Estimated by a model fitted to DFT

formula, symmetry, system, functional, result
monoclinic HfO₂, -, Lu at the Hf position adjacent to the C interstitial, ML-HSE06, "E_bind (Lu_{Hf} (q = -1) + Cᵢ (q = 0) ⇌ (Lu_{Hf}-Cᵢ) (q = -1), positive = bound) 0.31 eV"
diamond cubic Si, Fd-3m, Se on Si's site next to Zr on Si's site, ML-estimated HSE06, "E_bind (Fermi energy at the conduction band edge, positive = bound) 0.84 eV"
monoclinic ZrO2, P21/c, interstitial C next to interstitial O, ML-HSE06, "E_bind (Cᵢ (q = +4) + Oᵢ (q = -2) ⇌ (Cᵢ-Oᵢ) (q = +2), positive = bound) 2.7 eV"
alpha-Al₂O₃, "R3̄c, No. 167", Mg at the Al position adjacent to the Li interstitial, ML-predicted HSE06, "E_bind (Mg_{Al} (q = -1) + Liᵢ (q = -1) ⇌ (Mg_{Al}-Liᵢ) (q = -2), positive = bound) -0.08 eV"